# Output of a DFT surrogate for real and hypothetical materials (not simulated directly)

With ML-HSE06, we obtain for the thallium aluminum fluoride TlAlF [C2/c, #15] a predicted bandgap of 0.0 eV.

Calculations on zinc hexafluoroarsenate (Zn(AsF6)2) [P-1, #2] with ML-HSE06 yield a predicted bandgap of 7.2 eV.